Estimates, from a fitted model

# ML-estimated average atomic volume [Å³]; ML-estimated coefficient of thermal conductivity [W/(m K)]; ML-estimated formation enthalpy per atom [eV/atom]
RbCrB4S2O14: 12.26 3.41 -2.16
Ni2 Ti3: 14.44 8.3 -0.32
Fe0.97Co0.1Te: 20.8 1.96 -0.17
Cu2 Na3 O6 Ta1: 11.38 2.72 -1.96
As2 Ga3 Mn1 Na1 O11: 13.01 2.43 -1.98
Sr3CuPdO6: 13.65 1.65 -2.11
C2 Cl2 O1 Rb1: 21.8 1.03 -0.99
Ba8 Br1 Cl3 H6 O1: 25.5 1.12 -1.62
As3 Fe1 O12 Sn1 Sr1 [No. 148]: 13.85 2.68 -1.83
CsCuS3V: 24.0 0.91 -1.05
DySeC4H5N2O7: 10.62 1.52 -1.15
Ge4 Hg1 Rh6: 15.00 15.1 -0.46
Si5GeSO7 [Pna21]: 16.46 4.26 -2.29
Al4P4C3O11.2S4.8: 18.57 4.03 -1.91
RbHgC3F0.24S2.76N3: 21.1 1.00 -0.02
Ce1 Ni1 O12 W3: 12.51 2.48 -2.40
F11 Hf2 Na1 Ni1: 13.66 1.90 -3.51
Au3 Cs2: 31.3 14.2 -0.33
H12 In2 N3 O12 P3: 9.43 1.45 -1.40
Bi2 Br1 Fe1 O4: 16.29 1.85 -1.37
Cu1 Mn1: 13.33 50.0 -0.02
Ca2 N3 Nb1 [No. 15]: 15.17 4.89 -1.35
NaHo2RuS6: 20.1 1.44 -1.53
B1 Fe1 Ge1 O9 Y3: 11.63 2.55 -3.05